ML-r2SCAN with HSE06 band edges gives a LaIr2/O-terminated diamond(111) Schottky contact (remark: this method failed a lab check) an electron barrier height of 4.3 eV.
ML-r2SCAN predicts that Co2Si on CdSe(000-1) has an interfacial energy of 1.5 J/m2.
ML-r2SCAN gives SnSr24Ge7O40(010) (space group No. 44) a surface energy per unit area of 0.8 J/m2.
ML-PBEsol+SOC gives Ag3Si (space group No. 59) an electron-phonon resistivity at 300 K of 11 micro-ohm cm.
ML-r2SCAN+rVV10 gives CuNaTeS3 (space group No. 198) a shear modulus G of 9 GPa.
ML-r2SCAN+U predicts that VK2Br6 (space group No. 12) has an average electron effective mass of 2.1 m_e.
ML-r2SCAN predicts that a dilute Ru impurity in elemental rhodium has a solution energy relative to the elemental solute of 0.1 eV.
ML-HSE06 predicts that ScLa3O7(100) (space group No. 11) (from the bulk band edges) has an E_vac − E_VBM of 5.1 eV.
ML-r2SCAN+rVV10 predicts that amorphous Pb40Sc33Ba27 oxide (remark: a learned potential made the glass) has a modulus of elasticity of 44 GPa.
ML-r2SCAN+rVV10 gives Ba5S3(10-10) (space group No. 193) a work function φ of 2.4 eV.
ML-HSE06 predicts that Ra2ScCeO6 (space group Fm-3m) has a predicted energy band gap of 1.4 eV.
ML-r2SCAN+D3 gives amorphous Te45As24Se18Ga13 (remark: a learned potential made the glass) an energy of formation of -0.1 eV atom⁻¹.
ML-HSE06+SOC predicts that the Si0.125Ge0.875–Si0.4375Ge0.5625 heterointerface, pseudomorphic on Zn0.0625Cd0.9375S(001) (remark: this method failed a lab check) has a VBM of the first layer relative to the second layer of 0.2 eV.
ML-r2SCAN predicts that Ta2Ti4C5 (space group No. 12) has an electron-phonon resistivity at 300 K of 22 micro-ohm cm.
ML-r2SCAN gives Co3Al2Ni4 (space group C2/m) a predicted energy band gap of 0.0 eV.
ML-r2SCAN gives Zr5Zn4Ga8Ru19 (space group P3m1) an incompressibility of 213 GPa.